# Learned estimates of DFT results for real and hypothetical materials (not simulated directly)

Sc<sub>2</sub>Ti<sub>3</sub>Co<sub>2</sub> in C2/m | ML-r²SCAN | interband ε2 (1 eV): 34.4
Mg<sub>2</sub>Ag<sub>4</sub>Pd<sub>3</sub> in C2/m | ML-r²SCAN | interband ε2 (1 eV): 18.1
Al2Au5Sn in Cmmm | ML-r²SCAN | interband ε2 (1 eV): 51.8
Hf<sub>2</sub>GeAs in P2<sub>1</sub>/m | ML-r²SCAN | interband ε2 (1 eV): 20.5
Ca<sub>2</sub>NiPdC in P-1 | ML-r²SCAN | interband ε2 (1 eV): 17.6
La<sub>4</sub>CoSi in Cmmm | ML-r²SCAN | interband ε2 (1 eV): 34.5
TiNbMo in I4mm | ML-r²SCAN | interband ε2 (1 eV): 40.5
PdNbAs<sub>2</sub> in C2/m | ML-r²SCAN | interband ε2 (1 eV): 32.3
ScTiSb in P4/nmm | ML-r²SCAN | interband ε2 (1 eV): 23.2
CaMg2Al2 in I4/mmm | ML-r²SCAN | interband ε2 (1 eV): 17.3
La<sub>2</sub>PdIn<sub>3</sub> in Pmm2 | ML-r²SCAN | interband ε2 (1 eV): 28.1
U<sub>3</sub>Zr<sub>2</sub>C<sub>5</sub> in I4/mmm | ML-r²SCAN | interband ε2 (1 eV): 26.9
W12Al3Mg in Pmmm | ML-r²SCAN | interband ε2 (1 eV): 37.9
Co2B in Pnma | ML-r²SCAN | interband ε2 (1 eV): 46.9
MoRu in Cmmm | ML-r²SCAN | interband ε2 (1 eV): 51.0
Tb<sub>3</sub>PdGe<sub>3</sub> in C2/m | ML-r²SCAN | interband ε2 (1 eV): 25.3